# Machine-learning estimates for real and hypothetical materials

Q: What does ML-r²SCAN+rVV10 give for SrO(100) (Fm-3m) grown on NiAs(10-10) (P6_3/mmc) (remark: this method failed a lab check)?
A: The work of separation W_sep is 0.52 J/m².

Q: What does ML-r²SCAN+rVV10 give for ZrGe2(010) (Cmcm) grown on BaHfN2(001) (P4/nmm) (remark: this method failed a lab check)?
A: The work of separation W_sep is 1.19 J/m².

Q: What does ML-r²SCAN+rVV10 give for Na3P(0001) (P6_3/mmc) grown on Li2O(111) (Fm-3m) (remark: this method failed a lab check)?
A: The work of separation W_sep is 0.43 J/m².

Task: estimate the ML-r²SCAN+rVV10 result for P21/c Pt5Se4(001) on Fd-3m Ge(110), fit 3 (remark: this method failed a lab check).
Answer: work of separation W_sep 1.38 J/m²

Q: What does ML-r²SCAN+rVV10 give for YB4(001) (P4/mbm) grown on SnF4(001) (I4/mmm) (remark: this method failed a lab check)?
A: The work of separation W_sep is 3.33 J/m².

Task: estimate the ML-r²SCAN+rVV10 result for CuSe2(001) (Pnnm) grown on Cu3NbS4(100) (P-43m) (remark: this method failed a lab check).
Answer: work of separation W_sep 0.67 J/m²

Q: What does ML-r²SCAN+rVV10 give for YPt2(110) (Fd-3m) grown on RbNdSe2(0001) (R-3m) (remark: this method failed a lab check)?
A: The work of separation W_sep is 0.59 J/m².

Task: estimate the ML-r²SCAN+rVV10 result for Im-3m V(110) on R-3m NaHoS2(0001) (remark: this method failed a lab check).
Answer: work of separation W_sep 0.52 J/m²

Q: What does ML-r²SCAN+rVV10 give for P63/mmc Co(10-10) on R-3m Ba3Nb2O8(01-12) (remark: this method failed a lab check)?
A: The work of separation W_sep is 1.08 J/m².

Q: What does ML-r²SCAN+rVV10 give for Al(100) (Fm-3m) grown on HfN(100) (Fm-3m), coincidence cell 2 (remark: this method failed a lab check)?
A: The work of separation W_sep is 1.86 J/m².

Q: What does ML-r²SCAN+rVV10 give for LaNi2(111) (Fd-3m) grown on La(0001) (P6_3/mmc) (remark: this method failed a lab check)?
A: The work of separation W_sep is 2.12 J/m².

Q: What does ML-r²SCAN+rVV10 give for Nb2AlC(0001) (P6_3/mmc) grown on NbP(101) (I4_1md) (remark: this method failed a lab check)?
A: The work of separation W_sep is 4.58 J/m².

Task: estimate the ML-r²SCAN+rVV10 result for NdN(100) (Fm-3m) grown on Sb2Se3(100) (Pnma) (remark: this method failed a lab check).
Answer: work of separation W_sep 0.50 J/m²

Q: What does ML-r²SCAN+rVV10 give for P41212 TeO2(110) on Immm LiC(101) (remark: this method failed a lab check)?
A: The work of separation W_sep is 0.74 J/m².

Q: What does ML-r²SCAN+rVV10 give for LiNbO3(11-20) (R3c) grown on YScO3(100) (Pnma) (remark: this method failed a lab check)?
A: The work of separation W_sep is 2.74 J/m².

Task: estimate the ML-r²SCAN+rVV10 result for Lu2O3(110) (Ia-3) grown on Sr2SnS4(010) (Ama2) (remark: this method failed a lab check).
Answer: work of separation W_sep 1.01 J/m²

Q: What does ML-r²SCAN+rVV10 give for Pt2Te3(0001) (R-3m) grown on RbHgF3(100) (Pm-3m) (remark: this method failed a lab check)?
A: The work of separation W_sep is 0.65 J/m².

Task: estimate the ML-r²SCAN+rVV10 result for Sc2O2S(0001) (P6_3/mmc) grown on CaF2(110) (Fm-3m) (remark: this method failed a lab check).
Answer: work of separation W_sep 0.81 J/m²

Task: estimate the ML-r²SCAN+rVV10 result for BiSe2(100) (C2/m) grown on BeTe(110) (F-43m) (remark: this method failed a lab check).
Answer: work of separation W_sep 0.59 J/m²

Q: What does ML-r²SCAN+rVV10 give for VH2(110) (Fm-3m) grown on Ba3P4(110) (Fdd2) (remark: this method failed a lab check)?
A: The work of separation W_sep is 1.30 J/m².

Task: estimate the ML-r²SCAN+rVV10 result for ZrTe(10-11) (P-6m2) grown on MgGeP2(001) (I-42d) (remark: this method failed a lab check).
Answer: work of separation W_sep 2.27 J/m²

Q: What does ML-r²SCAN+rVV10 give for As2S3(010) (P2_1/c) grown on Mg(0001) (P6_3/mmc) (remark: this method failed a lab check)?
A: The work of separation W_sep is 1.07 J/m².

Q: What does ML-r²SCAN+rVV10 give for P63/mmc Ti(0001) on I-42d ZnSiAs2(110), fit 2 (remark: this method failed a lab check)?
A: The work of separation W_sep is 2.98 J/m².

Task: estimate the ML-r²SCAN+rVV10 result for NaI(100) (Fm-3m) grown on ZnS(110) (F-43m) (remark: this method failed a lab check).
Answer: work of separation W_sep 0.21 J/m²

Task: estimate the ML-r²SCAN+rVV10 result for GaSb(110) (F-43m) grown on HfO2(111) (Fm-3m) (remark: this method failed a lab check).
Answer: work of separation W_sep 0.39 J/m²

Q: What does ML-r²SCAN+rVV10 give for ErNiSb(110) (F-43m) grown on NiSi3P4(100) (I-42m) (remark: this method failed a lab check)?
A: The work of separation W_sep is 1.91 J/m².

Q: What does ML-r²SCAN+rVV10 give for AgBr(100) (Fm-3m) grown on CdF2(110) (Fm-3m), coincidence cell 2 (remark: this method failed a lab check)?
A: The work of separation W_sep is 0.62 J/m².

Q: What does ML-r²SCAN+rVV10 give for Pt(111) (Fm-3m) grown on TlBiS2(0001) (R-3m) (remark: this method failed a lab check)?
A: The work of separation W_sep is 0.95 J/m².

Q: What does ML-r²SCAN+rVV10 give for F-43m BP(110) on Fm-3m CoSi2(111) (remark: this method failed a lab check)?
A: The work of separation W_sep is 2.34 J/m².

Q: What does ML-r²SCAN+rVV10 give for P6/mmm TaB2(0001) on R-3c Al2O3(01-12) (remark: this method failed a lab check)?
A: The work of separation W_sep is 1.95 J/m².

Q: What does ML-r²SCAN+rVV10 give for ZnAs(010) (Pbca) grown on BeO(10-10) (P6_3mc) (remark: this method failed a lab check)?
A: The work of separation W_sep is 0.49 J/m².

Task: estimate the ML-r²SCAN+rVV10 result for AlInP2(100) (P-4m2) [zincblende (110)] grown on AlAsO4(01-12) (P3_121) (remark: this method failed a lab check).
Answer: work of separation W_sep 1.42 J/m²